Formula	Functional	Unrelaxed work of separation [J/m²]
1L hafnium disulfide in contact with lead(110)	ML-r2SCAN+rVV10	0.48
1L WSSe (Se side down) in contact with zirconium carbide (100)	ML-r2SCAN+rVV10	0.48
1L zirconium nitride chloride in contact with arsenic(0001)	ML-r2SCAN+rVV10	0.22
1L platinum diselenide in contact with cobalt(10-10)	ML-r2SCAN+rVV10	1.63
1L bismuth oxychloride in contact with tin(100)	ML-r2SCAN+rVV10	0.27
1L zirconium diselenide in contact with iridium ditelluride	ML-r2SCAN+rVV10	0.30
1L antimony telluride in contact with tungsten disilicide (110)	ML-r2SCAN+rVV10	1.38
1L tin monosulfide in contact with magnesium(10-10)	ML-r2SCAN+rVV10	0.66